ZnBe(HfN2)2 (space group I-42d) by ML-r²SCANh (remark: without LO-TO splitting) => highest zone-center phonon frequency 796 cm⁻¹
rhombohedral LaP$_{3}$ (space group R$\bar{3}$m) by ML-r²SCAN+rVV10 (remark: without LO-TO splitting) => highest zone-center phonon frequency 448 cm⁻¹
BaCa3Sc2Sb2O12 (space group Pn-3) by ML-DFT-r2SCAN (remark: without LO-TO splitting) => highest zone-center phonon frequency 770 cm⁻¹
orthorhombic Zn$_{4}$Sn$_{3}$GeSb$_{8}$ (space group Pmmm) by ML-r²SCAN+rVV10 (remark: without LO-TO splitting) => highest zone-center phonon frequency 217 cm⁻¹
triclinic Sr$_{2}$Ta$_{2}$AlGaO$_{10}$ (space group P$\bar{1}$) by ML-DFT-r2SCAN (remark: without LO-TO splitting) => highest zone-center phonon frequency 891 cm⁻¹
C2H7BF4N4O (space group P21/c) by ML-DFT-r2SCAN (remark: without LO-TO splitting) => highest zone-center phonon frequency 3664 cm⁻¹
orthorhombic CaZr(AsO$_{4}$)(OH) (space group P2$_{1}$2$_{1}$2$_{1}$) by ML-r²SCAN+U (remark: without LO-TO splitting) => highest zone-center phonon frequency 3416 cm⁻¹
Ca2BMoO6 (space group P21/c) by ML-r²SCAN+U (remark: without LO-TO splitting) => highest zone-center phonon frequency 1077 cm⁻¹
Cs3Na6VP2O12 (space group C2/m) by ML-r²SCANh (remark: without LO-TO splitting) => highest zone-center phonon frequency 1070 cm⁻¹
BaOs(PO4)2 (space group C2/m) by ML-DFT-r2SCAN (remark: without LO-TO splitting) => highest zone-center phonon frequency 1179 cm⁻¹
orthorhombic MnCoC (space group P2$_{1}$2$_{1}$2$_{1}$) by ML-DFT-r2SCAN (remark: without LO-TO splitting) => highest zone-center phonon frequency 718 cm⁻¹
cubic Mg$_{2}$CuNiSn$_{2}$ (space group F$\bar{4}$3m) by ML-DFT-r2SCAN (remark: without LO-TO splitting) => highest zone-center phonon frequency 250 cm⁻¹
hexagonal Ac$_{3}$BeAlS$_{7}$ (space group P6$_{3}$) by ML-DFT-r2SCAN (remark: without LO-TO splitting) => highest zone-center phonon frequency 527 cm⁻¹
tetragonal CrMgO (space group P4/nmm) by ML-DFT-r2SCAN (remark: without LO-TO splitting) => highest zone-center phonon frequency 543 cm⁻¹
hexagonal DyGdO$_{3}$ (space group P6$_{3}$cm) by ML-r²SCAN+rVV10 (remark: without LO-TO splitting) => highest zone-center phonon frequency 622 cm⁻¹
tetragonal SbCrTiO$_{6}$ (space group P4$_{2}$nm) by ML-r²SCAN+U (remark: without LO-TO splitting) => highest zone-center phonon frequency 800 cm⁻¹